Predictions of a model fitted to DFT (not simulated directly)

amorphous Ta41La39Ga20 oxide by ML-r²SCAN (remark: a learned potential made the glass) => ε_s 19
glassy (Al₂O₃)₀.₅₇₅(SrO)₀.₂₂(GeO₂)₀.₂₀₅ by ML-r²SCAN with HSE06's shift (remark: a learned potential made the glass; this method failed a lab check) => predicted optical gap E_opt from Tauc extrapolation 5.0 eV
amorphous Si49Y29Ca22 oxynitride with 20% N by ML-r²SCAN (remark: a learned potential made the glass) => ε_s 12
rhombohedral Pt₃Te₄ (0001) on top of mercury sulfide (100) [Fm-3m] by ML-r²SCAN+rVV10 (remark: this method failed a lab check) => W_sep 0.5 J m⁻²
LaBe in C2/m by ML-r²SCAN => formation enthalpy 0.0 eV per atom
hexagonal WSe₂ in P6₃/mmc, hexagonal, Cᵢ center, in the growth that favours it most by ML-r²SCAN+rVV10 with HSE06 band edges (remark: further charges may be stable) => energy of defect formation with the Fermi level at the gap centre 3.6 eV
glassy (Ta₂O₅)₀.₄₃₃(Bi₂O₃)₀.₁₄₂(TiO₂)₀.₂₆₈(PbO)₀.₁₅₇ by ML-r²SCAN+rVV10 (remark: a learned potential made the glass) => dens. 7.5 g cm⁻³
glassy La₀.₄Al₀.₃₆Si₀.₂₄O₁.₃₄N₀.₁₈ by ML-r²SCAN+rVV10 (remark: a learned potential made the glass) => Young's modulus of elasticity 93 GPa
monolayer InSe on Re(0001) by ML-r²SCAN+rVV10 => unrelaxed work of adhesion 2.3 J m⁻²
Li2TeO3 in P-1 by ML-r²SCAN (remark: without LO-TO splitting) => highest-frequency Γ mode without LO–TO splitting 804 cm⁻¹
bilayer of LiAuI₄ by ML-r²SCAN+rVV10 (remark: this method failed a lab check) => work of separation W_sep 0.25 J m⁻²
junction between Sr₀.₅Ca₀.₅Zr₀.₇₅Hf₀.₂₅O₃ and SrZrₓSn₁₋ₓO₃ (x = 0.25) (substrate: NaSbO₃(001)) by an ML model of a dielectric-dependent hybrid + SOC (remark: this method failed a lab check) => valence-band edge of Sr₀.₅Ca₀.₅Zr₀.₇₅Hf₀.₂₅O₃ above that of SrZr₀.₂₅Sn₀.₇₅O₃ 0.3 eV